Estimated by a model fitted to DFT

alpha-Al2O3, oxygen-phosphorus pair (O_i–P_Al)
functional: ML-predicted HSE06
remark: shallow levels aren't counted
(4−/6−) defect level below the bottom of the conduction band: 0.31 eV

diamond cubic Si, carbon-silver pair (C_Si–Ag_Si)
functional: estimated HSE06
remark: shallow levels aren't counted
(0/−) defect level below the bottom of the conduction band: 0.49 eV

alpha-quartz SiO2 (No. 154), selenium-boron pair (Se_O–B_Si)
functional: ML-HSE06
remark: shallow levels aren't counted
donor ionization energy (+/0): 5.28 eV

polar orthorhombic HfO2 (No. 29), pair made of interstitial vanadium and a missing hafnium atom
functional: ML-predicted HSE06
remark: shallow levels aren't counted
(−/2−) defect level below the bottom of the conduction band: 2.28 eV

A-type La2O3, cobalt-silicon pair (Co_i–Si_La)
functional: ML-HSE06
remark: shallow levels aren't counted
(3+/2+) defect level below the bottom of the conduction band: 3.03 eV

ordered Hf0.5Zr0.5O2 (No. 7), nitrogen-tungsten pair (N_i–W_Hf), an ordered alloy
functional: surrogate HSE06
remark: shallow levels aren't counted
(4+/3+) defect level below the bottom of the conduction band: 4.09 eV